Approximate values: calculated results with some random noise added.

The short answer is that the approximate DFT (r2SCAN) upper bound on the migration barrier (in all three dimensions) for Ti migration by the interstitial mechanism in GaN (P63mc, wurtzite, charge +2, unpaired electrons: 2) (remark: If the spin changes on the way, to 0 unpaired electrons, the barrier in r2SCAN could be as low as 1.26 eV; If the spin changes on the way, to 0 unpaired electrons, the barrier in HSE06 could be as low as 1.52 eV) is 2.3 eV.
Result for migration of the S_O–V_O pair in θ-aluminum(III) oxide (neutral) (remark: At the highest saddle the closed shell isn't the lowest electronic state), approximate DFT (r2SCAN) level, upper bound on the migration barrier (within the (1 0 0) plane): about 5.4 eV.
If you need the upper bound on the migration barrier (in all three dimensions) for Pd migration by the interstitial mechanism in SnO (P4/nmm, tetragonal, charge 0), approximate DFT (r2SCAN) gives 2.80 eV.
In approximate DFT (r2SCAN), the upper bound on the migration barrier (in all three dimensions) associated with migration of the Ge_Ni–V_Ni pair in orthorhombic nickel monosilicide is 2.53 eV.
For a system consisting of Ar hopping between interstitial positions in monoclinic hafnium(IV) oxide (neutral), the approximate DFT (r2SCAN) upper bound on the migration barrier (in all three dimensions) is about 3.08 eV.
[approximate DFT (r2SCAN)] The upper bound on the migration barrier (within the (0 1 0) plane) for P hopping between interstitial positions in ordered ferroelectric hafnium zirconate (-1 charge state) is about 1.7 eV.
The approximate DFT (r2SCAN) value of the upper bound on the migration barrier (in all three dimensions) for Cl hopping between interstitial positions in tetragonal tin(II) oxide (+1 charge state) is 2.66 eV.
For reference, the approximate DFT (r2SCAN) upper bound on the migration barrier (in all three dimensions) for Co hopping between interstitial positions in wurtzite aluminium nitride (+1 charge state, unpaired electrons: 2) is 2.9 eV.
The predicted upper bound on the migration barrier (in all three dimensions) for Cl migration by the interstitial mechanism in GaN (P63mc, wurtzite, charge -1), using approximate DFT (r2SCAN), is 1.4 eV.
In the approximate DFT (r2SCAN) description of migration of the Sc_Al–V_Al pair in wurtzite aluminium nitride (-3 charge state), the upper bound on the migration barrier (in all three dimensions) is about 2.56 eV.
